At the ML-r2SCAN level, amorphous B44La32Si24 oxynitride with 27% N (remark: a learned potential made the glass) shows a static dielectric constant of 12.2.
According to ML-r²SCAN with hybrid band edges, the a-Sr₀.₈B₀.₂O₁.₁–Si₃Ge interface (remark: a learned potential made the glass; this method failed a lab check) has an electron barrier of 1.40 eV.